Surrogate-model predictions

formula	space group	system	method	remark	result
hafnium oxide	Pca2₁	N(O)–Fᵢ pair	ML-estimated HSE06	-	binding energy (positive if they attract) (N_O(-1) + F_i(-1) → N_O–F_i(-2)) -0.03 eV
α-quartz silica	P3₂21	C(O)–V(Si) pair	ML-estimated HSE06	-	binding energy (positive if they attract) (Fermi level at the valence band's top) 10.2 eV
4H-silicon carbide	P6₃mc	Pt(Si)–Naᵢ pair	estimated HSE06	shallow levels aren't counted	transition level above valence band (0/-1) 1.96 eV
alpha-alumina	R3̄c	Mg(Al)–Feᵢ pair	surrogate HSE06	shallow levels aren't counted	transition level above valence band (+1/0) 3.6 eV